Values estimated by a neural network for materials that may not exist (not first-principles results)

monoclinic C6H4CdN4O2 (P2_1/m)
functional: ML-r2SCAN+rVV10 shifted to the HSE06 gap
Abbe number: 18.7

tetragonal Ge8La3TaV3Y9 (I4/mmm)
functional: ML-r2SCAN meta-GGA
charge-current spin polarization Pj: 10 %

orthorhombic CdF5SScZn (Pna2_1)
functional: ML-r2SCAN+rVV10
E-modulus: 59 GPa

monoclinic Cl4RbSb (C2/m)
functional: ML-r2SCAN meta-GGA
Eg (r2SCAN, no SOC): 3.48 eV